Au2AgY4 (space group No. 166), (10-11) facet by ML-r2SCAN => surface formation energy 1.09 J/m^2
Ta3ZrC4 (space group No. 221), (310) facet by ML-r2SCAN => surface formation energy 2.18 J/m^2
MnP-type RhGe, (011) facet by ML-PBEsol => surface formation energy 1.50 J/m^2
Ti3MnSe8 (space group No. 166), (10-17) facet by ML-PBEsol => surface formation energy 0.33 J/m^2
Sn5Se6 (space group C2/m), (131) surface by ML-r2SCAN => surface formation energy 0.18 J/m^2
La2ZnIn2Sb3Pd2 (space group No. 156), (01-11) facet by ML-r2SCAN => surface formation energy 0.70 J/m^2
MoMgO3 (space group No. 161), (01-15) facet by ML-r2SCAN => surface formation energy 1.55 J/m^2
Ho4P3 (space group No. 12), (101) facet by ML-r2SCAN => surface formation energy 1.00 J/m^2